{"compound": "Bi3RhSe6", "space_group": "R-3", "system": "(11-20) surface", "method": "ML-r²SCAN", "ionization potential [eV]": 4.9}
{"compound": "BiInO3(1 0 1) slab", "space_group": "No. 13", "method": "ML-r²SCAN", "ionization potential [eV]": 5.4}
{"compound": "ZnBe4Se5(1 1 0) slab", "space_group": "No. 5", "method": "ML-r2SCAN+rVV10", "ionization potential [eV]": 6.2}
{"compound": "Zn5HfO4(BO3)2(1 1 0) slab", "space_group": "No. 62", "method": "ML-r2SCAN+U", "ionization potential [eV]": 6.2}
{"compound": "MgIn2SiP4", "space_group": "I-42m", "system": "(100) surface", "method": "ML-r²SCAN", "ionization potential [eV]": 5.4}
{"compound": "Ac2CaS4(1 1 0) slab", "space_group": "No. 227", "method": "ML-r2SCAN+rVV10", "ionization potential [eV]": 4.8}
{"compound": "Cs2ZnHfSe4(0 0 1) slab", "space_group": "No. 70", "method": "ML-r²SCAN", "ionization potential [eV]": 4.9}
{"compound": "perovskite GdGaO3(0 0 1) slab", "method": "ML-r²SCAN", "ionization potential [eV]": 6.2}
{"compound": "MnBi2O4(1 1 0) slab", "space_group": "No. 135", "method": "ML-r²SCAN", "ionization potential [eV]": 4.0}
{"compound": "K3Pb5ThF17(1 -1 1) slab", "space_group": "No. 1", "method": "ML-r²SCAN", "ionization potential [eV]": 6.8}
{"compound": "KNaPrTaO5(0 0 1) slab", "space_group": "No. 129", "method": "ML-r²SCAN", "remark": "4f levels left out", "ionization potential [eV]": 4.4}
{"compound": "ZnZrO3(0001) slab", "space_group": "No. 148", "method": "ML-r2SCAN+rVV10", "ionization potential [eV]": 6.8}
{"compound": "MnCu2SnS4", "space_group": "Pna21", "system": "(100) surface", "method": "ML-r²SCAN", "ionization potential [eV]": 5.4}
{"compound": "MgZn4Cd3Sn8As16(1 0 2) slab", "space_group": "No. 121", "method": "ML-r2SCAN+rVV10", "ionization potential [eV]": 5.1}
{"compound": "BaCaGe", "space_group": "P4/nmm", "system": "(101) surface", "method": "ML-r²SCAN", "ionization potential [eV]": 2.2}
{"compound": "Na4AgCl5", "space_group": "Immm", "system": "(001) surface", "method": "ML-r²SCAN", "ionization potential [eV]": 5.7}
{"compound": "Zr3Si3Sn2O16", "space_group": "C2", "system": "(001) surface", "method": "ML-r²SCAN", "ionization potential [eV]": 7.6}
{"compound": "K2Mg2CdS4(0 1 0) slab", "space_group": "No. 60", "method": "ML-r2SCAN+rVV10", "ionization potential [eV]": 4.6}
{"compound": "Mg20Po9Te6Se2S3(11-23) slab", "space_group": "No. 146", "method": "ML-r2SCAN+rVV10", "ionization potential [eV]": 5.4}
{"compound": "LiGaMo2O8(-1 1 1) slab", "space_group": "No. 2", "method": "ML-r²SCAN", "ionization potential [eV]": 8.2}
{"compound": "Nd9HgGeSe6Br17", "space_group": "I-42m", "system": "(001) surface", "method": "ML-r2SCAN+rVV10", "remark": "4f levels left out", "ionization potential [eV]": 5.6}
{"compound": "C5H6Br2N2(0 0 1) slab", "space_group": "No. 64", "method": "ML-r²SCAN", "ionization potential [eV]": 6.3}
{"compound": "NiWO4(2 0 1) slab", "space_group": "No. 198", "method": "ML-PBEsol", "ionization potential [eV]": 7.0}
{"compound": "GdAl3O6(1 0 -1) slab", "space_group": "No. 15", "method": "ML-r²SCAN", "ionization potential [eV]": 6.9}